# Estimates from a network trained on simulations for possibly hypothetical materials (not calculations)

KTaO<sub>3</sub>/Ba<sub>x</sub>Pb<sub>1−x</sub>TiO<sub>3</sub> (x = 0.5) heterojunction, pseudomorphic on LaAlO<sub>3</sub>(001) by an ML model of a dielectric-dependent hybrid with spin–orbit coupling (remark: this method failed a lab check) => CBM of Ba<sub>0.5</sub>Pb<sub>0.5</sub>TiO<sub>3</sub> relative to KTaO<sub>3</sub> -0.1 eV
amorphous Zr51Ga28Te12Se9 by ML-r2SCAN with HSE06's shift (remark: a learned potential made the glass; this method failed a lab check) => predicted Tauc gap 2.4 eV
LaIr<sub>5</sub> deposited on GaAs(110) by ML-DFT-r2SCAN => interfacial energy -0.5 J/m²
NaRaY(BO<sub>3</sub>)<sub>2</sub> (space group R-3, rhombohedral) by ML-r2SCAN0 => low-frequency dielectric constant 10
Cd<sub>0.875</sub>Mg<sub>0.125</sub>S<sub>0.75</sub>Te<sub>0.25</sub>/Cd<sub>0.25</sub>Mg<sub>0.75</sub>S<sub>0.6875</sub>Te<sub>0.3125</sub> heterojunction, pseudomorphic on InP(001) by ML-HSE06 with spin–orbit coupling (remark: this method failed a lab check) => CBM of Cd<sub>0.25</sub>Mg<sub>0.75</sub>S<sub>0.6875</sub>Te<sub>0.3125</sub> relative to Cd<sub>0.875</sub>Mg<sub>0.125</sub>S<sub>0.75</sub>Te<sub>0.25</sub> 0.8 eV
Nb<sub>5</sub>Si<sub>3</sub> deposited on SiGe(110) by ML-r2SCAN with HSE06 band edges (remark: this method failed a lab check) => Schottky barrier to the conduction band 0.6 eV
BaSr<sub>3</sub>O<sub>8</sub> (space group P4<sub>2</sub>/nmc, tetragonal) by ML-DFT-r2SCAN => predicted band gap 3.1 eV
SrCu2GeSe2S2 (space group P3121) by ML-r2SCAN, quasi-harmonic to first order => α<sub>V</sub>/3 at room temperature (r2SCAN) 13 ppm/K
monoclinic lanthanum monosilicate, dysprosium dopant on a lanthanum site by ML-r2SCAN with HSE06 band edges (remark: further charges may be stable; 4f levels left out) => E(0/1+) - E<sub>VBM</sub> 0.8 eV
ScMnSi (space group P-62m), (11-21) surface by an ML model of the study of adsorption in HSE06 (starting from r2SCAN's structures) => H adsorption energy (HSE06) -1.2 eV
ZrNi<sub>2</sub>Ga deposited on GaN(10-10) by ML-DFT-r2SCAN => interfacial energy 0.6 J/m²
GaN with a Ca<sub>0.7</sub>Si<sub>0.3</sub>O<sub>1.3</sub> overlayer by ML-r2SCAN with hybrid band edges (remark: a learned potential made the glass; this method failed a lab check) => CBM of Ca<sub>0.7</sub>Si<sub>0.3</sub>O<sub>1.3</sub> relative to GaN 2.1 eV
HfTeSe glass (atomic ratio Hf:Te:Se = 13:47:40) by ML-r2SCAN with HSE06's shift (remark: a learned potential made the glass; this method failed a lab check) => predicted Tauc gap 0.9 eV
In<sub>x</sub>Ga<sub>1−x</sub>As (x = 0.875)/Al<sub>0.3125</sub>Ga<sub>0.6875</sub>As<sub>0.75</sub>Sb<sub>0.25</sub> heterojunction, pseudomorphic on In<sub>0.375</sub>Al<sub>0.625</sub>As(001) by ML-HSE06 with spin–orbit coupling (remark: this method failed a lab check) => CBM of Al<sub>0.3125</sub>Ga<sub>0.6875</sub>As<sub>0.75</sub>Sb<sub>0.25</sub> relative to In<sub>0.875</sub>Ga<sub>0.125</sub>As 0.8 eV
YPdAuIn (space group F-43m, cubic) by ML-DFT-r2SCAN => rigidity modulus 23 GPa
NdScAl2P4 (space group C2), (20-3) surface by ML-DFT-r2SCAN => γ<sub>surf</sub> 0.9 J/m²
(113) Cr<sub>3</sub>Sn<sub>8</sub> surface (space group C2/m, monoclinic) by an ML model of the study of adsorption in HSE06+D4 (starting from r2SCAN's structures) => energy of adsorption of CO from the D4-corrected HSE06 hybrid functional -1.2 eV
RuBe4 (space group Cmcm), (100) surface by ML-DFT-PBEsol => vacuum work function 5.0 eV
LaScGeTe<sub>2</sub>S<sub>2</sub> (space group P1, triclinic), at 300 K by ML-r2SCAN+rVV10 => monoisotopic lattice thermal conductivity 1.5 W/(m·K)
(110) Li<sub>2</sub>HgSe<sub>2</sub> surface (space group I-42d, tetragonal) by ML-r2SCAN+rVV10 => VBM depth below vacuum 5.8 eV
Nb3Ir2Pt (space group P4/mmm) by ML-DFT-r2SCAN => rigidity modulus 114 GPa
GeCr<sub>2</sub>AlO<sub>6</sub> (space group Pbcm, orthorhombic) by ML-r2SCAN+U+rVV10 => ΔE<sub>f</sub> -2.4 eV per atom
SrSbS2F (space group P4/nmm), (100) surface by ML-r2SCAN+rVV10 => γ<sub>surf</sub> 0.5 J/m²
amorphous Ni88Zr12 oxide by ML-DFT-r2SCAN (remark: a learned potential made the glass) => static relative permittivity 14
Pd<sub>2</sub>HfSn (space group Fm-3m, cubic), paired Pd-on-Sn and Sn-on-Pd antisites, charge: 0 by ML-DFT-r2SCAN => formation energy of a close antisite pair 1.6 eV
amorphous Ga66Zn34 oxide by ML-DFT-r2SCAN (remark: a learned potential made the glass) => static relative permittivity 12
Pm-3m Ca3SnO(110) on P6/mmm NbB2(10-11) by ML-r2SCAN+rVV10 (remark: this method failed a lab check) => ideal work of separation 1.3 J/m²
Hf<sub>3</sub>Mn<sub>3</sub>Be<sub>2</sub>CoIr (space group Fm-3m, cubic) by ML-DFT-r2SCAN => rigidity modulus 83 GPa
monolayer MoTe2 on NiSi2(111) by ML-r2SCAN+rVV10 => unrelaxed work of adhesion 0.4 J/m²
(100) LaPt<sub>4</sub>B<sub>4</sub> surface (space group P4<sub>2</sub>/n, tetragonal) by ML-DFT-r2SCAN => vacuum work function 3.2 eV
PbZrO<sub>3</sub>(001) [Pbam]/MgSe(100) [Fm-3m] heterointerface by ML-r2SCAN+rVV10 with HSE06 band edges => VBM of PbZrO<sub>3</sub> relative to MgSe -1.8 eV
Nb<sub>2</sub>VB<sub>4</sub> (space group Immm, orthorhombic) by ML-DFT-r2SCAN => ω<sub>p</sub> 5.0 eV